Surrogate-model predictions

According to ML-HSE06, one In atom in place of a host Al atom next to substitutional Se on the O site in theta-Al2O3 has a binding energy for In_Al(0) + Se_O(+2) → In_Al–Se_O(+2) of 0.26 eV.
According to ML-HSE06, F on O's site next to Fe on Hf's site in HfZrO4 (space group Pc) (an ordered alloy) (remark: shallow levels aren't counted) has an energy of the 0/-1 transition above the valence band top of 3.05 eV.
According to estimated HSE06, Cd occupying one Zr site next to an empty O lattice site in monoclinic ZrO2 has a binding energy in the neutral charge state of 7.04 eV.
According to ML-predicted r2SCAN, Fe(Si) diffusing via V(Si) in the 0 charge state in SiC (space group P63mc) (4H) has an activation energy for migration of 4.67 eV.
At the estimated HSE06 level, a vacancy on the Ga sublattice as a nearest neighbour of Li at an interstitial site in α-GaN shows a neutral-state association energy of 3.62 eV.
At the surrogate HSE06 level, a complex of a Li interstitial and an extra, interstitial Na atom in diamond cubic Si (space group Fd-3m) shows a fixed-charge binding energy (q = 0) of 0 eV.
At the ML-predicted r2SCAN level, migration of interstitial molybdenum in Cu2O (space group Pn-3m) (cuprite, charge +1) shows a migration barrier of 0.75 eV.
At the surrogate HSE06 level, the Ba_Al-Ca_Al complex in rhombohedral LaAlO3 (space group R-3c) shows a binding energy with pair and constituents neutral of 0.96 eV.
At the ML-r2SCAN level, the Y_B–V_B complex [-3] in BN (space group F-43m) (zinc-blende) shows a migration barrier of 3.79 eV.
At the surrogate HSE06 level, zirconium in place of one silicon atom beside a Nb_Si substitution in α-quartz SiO2 (space group P3221) shows a complex binding energy with E_F at the conduction band's bottom of 0.34 eV.
At the estimated HSE06 level, one Ni atom in an interstitial position immediately neighbouring Be at a site normally held by Ga in β-Ga2O3 (remark: shallow levels aren't counted) shows a transition level above valence band (+2/+1) of 0.21 eV.
According to estimated HSE06, an O_Ge substitution beside C replacing a Ge atom in germanium (remark: shallow levels aren't counted) has a E(+1/0) − E_VBM of 0.3 eV.
At the ML-predicted HSE06 level, Sb at a site normally held by Ti in the first coordination shell of one O atom in place of a host Ti atom in rutile TiO2 (space group P42/mnm) shows a binding energy (positive if they attract) (O_Ti(0) + Sb_Ti(+1) → O_Ti–Sb_Ti(+1)) of 0.23 eV.
At the ML-predicted HSE06 level, the Cl-on-C substitution as a nearest neighbour of O substituting for C in C (space group Fd-3m) shows a binding energy (positive if they attract) (Cl_C(+2) + O_C(+1) → Cl_C–O_C(+3)) of 2.96 eV.
At the ML-estimated HSE06 level, F on O's site next to interstitial Ni in cubic Sc2O3 (space group Ia-3) shows a defect-pair binding energy for F_O(+1) + Ni_i(+1) → F_O–Ni_i(+2) of -0.21 eV.
At the ML-HSE06 level, substitutional Ca on the Mo site in the first coordination shell of C on the S sublattice in bulk 2H-MoS2 (remark: shallow levels aren't counted) shows a (0/-1) level measured from the valence band maximum of 0.64 eV.
At the ML-HSE06 level, a complex of the vanadium interstitial and Fe substituting for Ge in rutile GeO2 (remark: shallow levels aren't counted) shows a (0/1-) level relative to the valence band maximum of 3.69 eV.
According to ML-HSE06, Be substituting for B next to Se in place of one As atom in zinc-blende BAs has a binding energy (attraction positive) for Be_B(-1) + Se_As(+1) → Be_B–Se_As(0) of 1.02 eV.
At the surrogate HSE06 level, Y on interstitial sites, q = +1 in AlN (wurtzite) shows an energy barrier for diffusion (excluding formation) of 1.36 eV.
At the ML-predicted HSE06 level, a complex of lithium in place of one silicon atom and a Nb_Si substitution in β-Si3N4 (remark: shallow levels aren't counted) shows a -1/-2 ionization level above the VBM of 1.9 eV.
At the ML-r2SCAN level, the I_O–V_O complex in charge state +1 in wurtzite ZnO shows a long-range migration barrier of 2.83 eV.
At the surrogate HSE06 level, interstitial Ge, q = -2 in MgO (space group Fm-3m) (rock-salt) shows a migration barrier of 1.18 eV.
At the ML-estimated HSE06 level, substitutional Cu on the Hf site adjacent to Fe on the Hf sublattice in polar orthorhombic HfO2 (remark: shallow levels aren't counted) shows a +1/0 thermodynamic level (from VBM) of 0.79 eV.
At the surrogate HSE06 level, Be in place of one Sr atom paired with Na replacing a Sr atom in tetragonal SrTiO3 shows a complex binding energy with E_F at mid-gap of -0.1 eV.
According to surrogate HSE06, a vacancy on the La site beside Sb on the La site in hexagonal La2O3 (space group P-3m1) (remark: shallow levels aren't counted) has a transition level for -3/-5 relative to the VBM of 4.57 eV.
At the ML-r2SCAN level, mobile interstitial N in Nb (bcc) shows a long-range migration barrier of 1.25 eV.
According to estimated HSE06, a complex of interstitial Be and interstitial H in alpha-SnO has a binding energy for Be_i(+2) + H_i(+1) + e⁻ → Be_i–H_i(+2) of -0.18 eV.
At the surrogate HSE06 level, the first-neighbour pair formed by a single Mn atom replacing W and Mo substituting for W in bulk 2H-WS2 shows a fixed-charge binding energy for Mn_W(+1) + Mo_W(0) → Mn_W–Mo_W(+1) of -0.19 eV.
At the ML-predicted HSE06 level, a Sr atom occupying a Zn site beside Na substituting for Zn in sphalerite (ZnS) shows a binding energy (positive if they attract) (Fermi level at mid-gap) of -0.03 eV.
According to ML-r2SCAN, the +3 state of vacancy-mediated N_P (V_P partner) in GaP (zinc-blende) has a migration barrier of 2.28 eV.
At the ML-HSE06 level, Nb on In's site next to a vacancy of In in zinc-blende InP shows an energy released by the reaction Nb_In(+2) + v_In(-2) → Nb_In–v_In(0) of 1.49 eV.
At the ML-HSE06 level, a nearest-neighbor pair of interstitial cobalt and phosphorus in place of one silicon atom in hafnon, HfSiO4 shows a binding energy for P_Si(+1) + Co_i(+3) → P_Si–Co_i(+4) of -1.31 eV.